{"formula": "Ba2 Cr1 O8 Tm2", "sg": "P1", "xc": "ML-HSE06", "remark": "4f levels left out", "predicted E_g [eV]": 2.32}
{"formula": "BaTiSe3 (barium titanium selenide)", "sg": "Pnma", "xc": "ML-r2SCANh", "static dielectric constant κ": 61.5}
{"formula": "Zr3Te(110)/Bi4Te3(01-15) junction", "xc": "ML-r2SCAN+rVV10", "remark": "this method failed a lab check", "interface separation energy [J/m2]": 2.88}
{"formula": "RuAl(110) on BaWO4(001) (scheelite structure)", "xc": "ML-r2SCAN+rVV10 with HSE06 band edges", "Schottky barrier to the conduction band [eV]": 1.97}
{"formula": "As4 Cr1 Fe1(10-1) slab", "sg": "P2/m", "xc": "ML-r2SCAN", "work function φ [eV]": 5.02}
{"formula": "R-3m PdCoO2(0001) on Pnma NiSi(111), fit 2", "xc": "ML-r2SCAN+rVV10", "remark": "this method failed a lab check", "interface separation energy [J/m2]": 4.94}
{"formula": "BaSiGe3O9", "sg": "P-1", "xc": "ML-DD-r2SCANH with spin-orbit coupling", "predicted E_g [eV]": 7.14}
{"formula": "Cu1 F6 Ga1", "sg": "R-3", "xc": "ML-r2SCAN", "hole mass [m_0]": 11.1}
{"formula": "Ag1 Cd8 F48 Na7 Y8", "sg": "P-3", "case": "at 300 K", "xc": "ML-r2SCAN", "κ_lat without phonon-isotope scattering [W/(m·K)]": 1.33}
{"formula": "Au1 Ga8(301) slab", "sg": "I4/mmm", "xc": "ML-r2SCAN", "work function φ [eV]": 4.24}
{"formula": "In0.5625Ga0.4375As0.0625P0.9375/In0.25Al0.5625Ga0.1875As0.3125P0.6875 heterojunction, coherently strained to (110)-oriented Ge", "xc": "ML-HSE06 with spin–orbit coupling", "remark": "this method failed a lab check", "CBO (second layer − the first layer) [eV]": 0.07}
{"formula": "Li4 Ru3 S8 Se3", "sg": "P3", "case": "neutral V(Li), Li-rich", "xc": "ML-r2SCAN+rVV10", "formation energy [eV]": 2.72}